Neural-network predictions for possibly hypothetical materials (not simulated directly):

Calculations on Tc3Sb on amorphous HfSiO4 with ML-DFT (r2SCAN) (remark: a learned potential made the glass; this method failed a lab check) yield an effective gate work function φm,eff of 4.58 eV.

Calculations on a crystalline RhW gate on amorphous ZrO2, with 2 O/nm² at the interface with ML-DFT (r2SCAN) (remark: a learned potential made the glass; this method failed a lab check) yield an effective gate work function φm,eff of 4.35 eV.

Calculations on TiLu on amorphous ZrO2 with ML-DFT (r2SCAN) (remark: a learned potential made the glass; this method failed a lab check) yield an effective gate work function φm,eff of 3.59 eV.

With ML-DFT (r2SCAN), we obtain for crystalline Ti3Mo on amorphous HfO2 (remark: a learned potential made the glass; this method failed a lab check) an effective gate work function φm,eff of 3.64 eV.

Calculations on a crystalline Ta3LaC4 gate on amorphous ZrO2 with ML-DFT (r2SCAN) (remark: a learned potential made the glass; this method failed a lab check) yield an effective gate work function φm,eff of 3.75 eV.

Calculations on a V3Pt gate on amorphous ZrO2 with ML-DFT (r2SCAN) (remark: a learned potential made the glass; this method failed a lab check) yield an effective gate work function φm,eff of 4.11 eV.

Calculations on a TaRu gate on amorphous Al2O3 with ML-DFT (r2SCAN) (remark: a learned potential made the glass; this method failed a lab check) yield an effective gate work function φm,eff of 4.09 eV.

Calculations on a Ta3Bi gate on amorphous SiO2 with ML-DFT (r2SCAN) (remark: a learned potential made the glass; this method failed a lab check) yield an effective gate work function φm,eff of 4.24 eV.

Calculations on a Pd3Ti gate on amorphous HfO2 with ML-DFT (r2SCAN) (remark: a learned potential made the glass; this method failed a lab check) yield an effective gate work function φm,eff of 4.25 eV.

Calculations on a V3W gate on amorphous ZrO2 with ML-DFT (r2SCAN) (remark: a learned potential made the glass; this method failed a lab check) yield an effective gate work function φm,eff of 3.94 eV.

Calculations on a crystalline W3Co gate on amorphous HfSiO4 with ML-DFT (r2SCAN) (remark: a learned potential made the glass; this method failed a lab check) yield an effective gate work function φm,eff of 4.43 eV.

With ML-DFT (r2SCAN), we obtain for a crystalline Ru3Pd gate on amorphous Al2O3, with 4.5 O/nm² at the interface (remark: a learned potential made the glass; this method failed a lab check) an effective gate work function φm,eff of 5.70 eV.

Calculations on a crystalline Zn3Hf gate on amorphous SiO2 with ML-DFT (r2SCAN) (remark: a learned potential made the glass; this method failed a lab check) yield an effective gate work function φm,eff of 3.92 eV.

Calculations on a CrSb gate on amorphous ZrO2 with ML-DFT (r2SCAN) (remark: a learned potential made the glass; this method failed a lab check) yield an effective gate work function φm,eff of 4.43 eV.

With ML-DFT (r2SCAN), we obtain for a crystalline AlNbN2 gate on amorphous Al2O3, with 7 O/nm² at the interface (remark: a learned potential made the glass; this method failed a lab check) an effective gate work function φm,eff of 5.06 eV.

With ML-DFT (r2SCAN), we obtain for largely disordered NiPb on amorphous SiO2 (remark: a learned potential made the glass; this method failed a lab check) an effective gate work function φm,eff of 3.90 eV.

Calculations on Sc3Ba on amorphous Al2O3 with ML-DFT (r2SCAN) (remark: a learned potential made the glass; this method failed a lab check) yield an effective gate work function φm,eff of 3.22 eV.

With ML-DFT (r2SCAN), we obtain for MgPb on amorphous SiO2 (remark: a learned potential made the glass; this method failed a lab check) an effective gate work function φm,eff of 3.60 eV.

Calculations on a largely disordered Al3Pb gate on amorphous Al2O3 with ML-DFT (r2SCAN) (remark: a learned potential made the glass; this method failed a lab check) yield an effective gate work function φm,eff of 3.61 eV.

With ML-DFT (r2SCAN), we obtain for an AuY gate on amorphous HfO2, with 4.5 O/nm² at the interface (remark: a learned potential made the glass; this method failed a lab check) an effective gate work function φm,eff of 3.62 eV.

Calculations on a largely disordered Ru3Pb gate on amorphous Al2O3, with 7 O/nm² at the interface with ML-DFT (r2SCAN) (remark: a learned potential made the glass; this method failed a lab check) yield an effective gate work function φm,eff of 5.52 eV.

With ML-DFT (r2SCAN), we obtain for a Co3W gate on amorphous ZrO2, with 4.5 O/nm² at the interface (remark: a learned potential made the glass; this method failed a lab check) an effective gate work function φm,eff of 4.61 eV.

With ML-DFT (r2SCAN), we obtain for an IrY gate on amorphous ZrO2 (remark: a learned potential made the glass; this method failed a lab check) an effective gate work function φm,eff of 3.62 eV.

With ML-DFT (r2SCAN), we obtain for crystalline Mo3VC4 on amorphous ZrO2 with 7 O/nm² between them (remark: a learned potential made the glass; this method failed a lab check) an effective gate work function φm,eff of 4.41 eV.